Machine-learning estimates, not calculations

Lanthanum in place of one hafnium atom beside a fluorine atom occupying an oxygen site in polar orthorhombic HfO2 was studied in ML-estimated HSE06 (remark: shallow levels aren't counted), where its ε(+1/0) − E_V equals 0.56 eV. Ba on the B sublattice directly beside an interstitial Fe atom in BN in F-43m was studied in ML-HSE06, where its neutral binding energy equals 3.71 eV. Within ML-HSE06, the nearest-neighbour pair of Sc at a site normally held by C and Pd at a site normally held by C in 4H-SiC (remark: shallow levels aren't counted) is found to have a -1/-2 level, VBM-referenced of 2.46 eV. The interstitial Cr atom with charge -1 in silicon was studied in surrogate r2SCAN, where its migration barrier equals 0.83 eV. Ag on Zr's site next to Y on Zr's site in HfZrO4 in Pc (an ordered alloy) was studied in ML-HSE06 (remark: shallow levels aren't counted), where its +1/0 charge-state transition energy above the VBM equals 0.51 eV. Be on Si's site next to Zn on Si's site in low quartz (SiO2) was studied in estimated HSE06 (remark: shallow levels aren't counted), where its ε(-2/-3) − E_V equals 4.37 eV. The Mg_B-V_B complex in zinc-blende BAs was studied in ML-estimated HSE06, where its binding energy, neutral complex from neutral partners equals 1.18 eV. Within ML-estimated r2SCAN, Re(i) [+2] in Ge in Fd-3m (diamond-cubic) is found to have a migration enthalpy of 1.03 eV. Within estimated HSE06, sulfur on the oxygen site paired with a Li_i interstitial in α-Al2O3 is found to have a binding energy associated with S_O(+4) + Li_i(+1) → S_O–Li_i(+5) of -1.05 eV. Within ML-predicted HSE06, S on N's site next to interstitial Fe in wurtzite AlN in P63mc (remark: shallow levels aren't counted) is found to have an energy of the 0/-1 transition above the valence band top of 5.59 eV. The B_Ga-La_Ga pair in wurtzite GaN was studied in estimated HSE06 (remark: shallow levels aren't counted), where its (+1/0) level measured from the valence band maximum equals 0.52 eV. Within surrogate HSE06, Ga on Zr's site next to W on Zr's site in monoclinic ZrO2 (remark: shallow levels aren't counted) is found to have a ε(-2/-3) above the valence band maximum of 5.18 eV. Within estimated HSE06, substitutional P on the Ga sublattice paired with a Ni atom at an interstitial site in cubic GaAs is found to have a binding energy with pair and constituents neutral of 0.54 eV. Within estimated r2SCAN, interstitial C with charge +2 in HfSiO4 in I41/amd (zircon-type) is found to have a migration enthalpy of 1.66 eV. Interstitial aluminum diffusion in SrTiO3 in I4/mcm (tetragonal, charge +3) was studied in ML-predicted r2SCAN, where its migration energy equals 0.8 eV. A nearest-neighbor pair of a H atom at an interstitial site and Mn at a Sn site in α-SnO in P4/nmm was studied in surrogate HSE06, where its charge-conserving binding energy for Mn_Sn(0) + H_i(+1) → Mn_Sn–H_i(+1) equals 0.27 eV.